Machine-learning estimates, not calculations

At the ML-r2SCAN+rVV10 level, Cmc21 Bi2SiO5(100) on I4/mcm Ba3SiO5(110) shows a W_sep of 1.78 J/m^2.
According to ML-r2SCAN+rVV10, Im-3m Fe(100)/P-3m1 Ba3MgNb2O9(0001) (remark: this method failed a lab check: work of separation) has a W_sep of 0.96 J/m^2.